Estimates for ideal, clean interfaces

ML-predicted r2SCAN+rVV10 predicts that fcc actinium (111)/hexagonal PtSn (10-10) has a work of separation of 2.28 J/m2.
ML-predicted r2SCAN+rVV10 gives orthorhombic strontium pyroniobate (010)/cubic cadmium sulfide (110) a work of separation of 0.82 J/m2.
ML-predicted r2SCAN+rVV10 gives hexagonal tantalum diboride (0001)/monoclinic Pt3Si (10-1) a work of separation of 4.91 J/m2.
ML-predicted r2SCAN+rVV10 gives orthorhombic hafnium disilicide (010)/tetragonal Zr3GeO8 (001) (remark: this method failed a lab check: work of separation) a work of separation of 3.3 J/m2.
ML-predicted r2SCAN+rVV10 predicts that rhombohedral Pd20Te7 (01-12)/cubic potassium magnesium fluoride (100) (remark: this method failed a lab check: work of separation) has a work of separation of 0.45 J/m2.
ML-predicted r2SCAN+rVV10 gives Cmmm Ta5B6(010) on Pm-3m CuAu3(110) a work of separation of 3.32 J/m2.
ML-predicted r2SCAN+rVV10 gives cubic lanthanum tristannide (110)/tetragonal tantalum dioxide (100) a work of separation of 1.07 J/m2.
ML-predicted r2SCAN+rVV10 gives rhombohedral indium monoselenide (0001)/tetragonal copper indium diselenide (101) a work of separation of 0.19 J/m2.